Calculated results with some random noise added

| crystal | case | functional | ε(−1/−2) − Ev [eV] |
|---|---|---|---|
| 4H-SiC | C self-interstitial adjacent to F at an interstitial site (C_i–F_i) | approximate HSE06 | 2.56 |